Machine-learning estimates, not calculations

{"formula": "zinc-blende CdTe", "case": "migration of the Mn interstitial, +1 charge state", "xc": "ML-predicted HSE06", "migration barrier [eV]": 0.46}
{"formula": "c-Si", "case": "complex of interstitial vanadium and interstitial Li", "xc": "ML-HSE06", "binding energy of the complex (positive if bound) for p-type limit, E_F = E_v [eV]": -0.48}
{"formula": "4H-SiC", "sg": "P63mc", "case": "Sb on Si's site next to interstitial H", "xc": "ML-predicted HSE06", "remark": "shallow levels aren't counted", "(0/2+) thermodynamic transition level above the valence band edge [eV]": 1.25}
{"formula": "α-Al2O3", "case": "complex of a Sn dopant on an Al site and an In dopant on an Al site", "xc": "estimated HSE06", "binding energy of the complex (positive if bound) for E_F = E_v + E_g/2 [eV]": 0.03}
{"formula": "monoclinic HfO2", "sg": "P21/c", "case": "Mo on Hf's site next to Nb on Hf's site", "xc": "ML-predicted HSE06", "binding energy of the complex (positive if bound) for (Mo_Hf-Nb_Hf)^{×} formed from Mo_Hf^{×} + Nb_Hf^{×} [eV]": 0.05}
{"formula": "β-Ga2O3", "case": "complex of a Ti dopant on a Ga site and a Sb dopant on a Ga site", "xc": "ML-predicted HSE06", "binding energy of the complex (positive if bound) for E_F = E_v + E_g/2 [eV]": -0.62}
{"formula": "ZnO", "sg": "P63mc", "case": "Ti migration by the interstitial mechanism, wurtzite, charge +2", "xc": "ML-HSE06", "migration barrier [eV]": 1.22}
{"formula": "bixbyite In2O3", "sg": "Ia-3", "case": "complex of a La dopant on an In site and an As dopant on an In site", "xc": "surrogate HSE06", "binding energy of the complex (positive if bound) for (As_In-La_In)^{×} formed from As_In^{×} + La_In^{×} [eV]": 0.4}
{"formula": "ceria (CeO2)", "case": "complex of a Si dopant on a Ce site and a Nb dopant on a Ce site", "xc": "ML-estimated HSE06", "remark": "shallow levels aren't counted", "(-/0) thermodynamic transition level above the valence band edge [eV]": 3.36}
{"formula": "rutile (TiO2)", "case": "complex of interstitial Cl and a F dopant on an O site", "xc": "ML-estimated HSE06", "remark": "shallow levels aren't counted", "(0/+) thermodynamic transition level above the valence band edge [eV]": 2.68}
{"formula": "monoclinic ZrO2", "case": "complex of a Sc dopant on a Zr site and a S dopant on an O site", "xc": "ML-HSE06", "remark": "shallow levels aren't counted", "(3+/5+) thermodynamic transition level above the valence band edge [eV]": 1.18}
{"formula": "cubic ZnSe", "case": "complex of a Ga dopant on a Zn site and a B dopant on a Zn site", "xc": "ML-estimated HSE06", "binding energy of the complex (positive if bound) for n-type limit, E_F = E_c [eV]": 0.64}